Estimated by a model fitted to DFT

Calculations on Re on Sn's site next to Zr on Sn's site in rutile SnO2 (P42/mnm) with estimated HSE yield a pairing energy (isolated defects minus complex) for Fermi energy at the valence band edge of 0.1 eV.
Calculations on the Ag_B–W_B center in zinc-blende BN with ML-HSE yield a pairing energy (isolated defects minus complex) for Ag_B²⁻ + W_B⁰ ⇌ (Ag_B–W_B)²⁻ of 0.78 eV.
Calculations on the C_La–V_La center in hexagonal La2O3 (P-3m1, no. 164) with ML-HSE (remark: shallow levels aren't counted) yield a (+/2+) CTL above the VBM of 0.6 eV.
Calculations on Ge on Si's site next to Se on C's site in 4H-SiC (P63mc) with ML-estimated HSE yield a pairing energy (isolated defects minus complex) for neutral pair from neutral constituents of -0.03 eV.
With ML-HSE, we obtain for the Ag_Si–Ga_Si center in diamond cubic Si (Fd-3m, no. 227) (remark: shallow levels aren't counted) a (−/0) CTL above the VBM of 0.66 eV.
Calculations on Cu_i migration in MgO (Fm-3m, no. 225) (rock-salt, doubly positive) with ML-r²SCAN yield a migration barrier of 0.63 eV.
With surrogate HSE, we obtain for the La_C–V_C center in C (Fd-3m, no. 227) a pairing energy (isolated defects minus complex) for La_C⁰ + V_C⁻ ⇌ (La_C–V_C)⁻ of 9.97 eV.
With ML-r²SCAN, we obtain for Ni_i migration in InP (F-43m, no. 216) (zinc-blende, doubly positive) a migration barrier of 0.9 eV.